The ML-estimated band gap of Cs$_3$Sb$_{0.9}$Bi$_{1.1}$Cl$_9$ is 2.98 electronvolts.